Machine-learning estimates, not calculations

Fd-3m LuRh2(110) on P-6m2 TaN(10-10) by estimated r²SCAN+rVV10 -> work of separation 2.9 J/m^2
ThP(100) with a TiRu(100) overlayer by estimated r²SCAN+rVV10 -> work of separation 3.3 J/m^2
F-43m ThNiSn(100) on P42/mnm FeF2(110) by estimated r²SCAN+rVV10 -> work of separation 1.5 J/m^2
Ta₂AlC(0001) with a Nb₃Sn(100) overlayer by estimated r²SCAN+rVV10 -> work of separation 4.5 J/m^2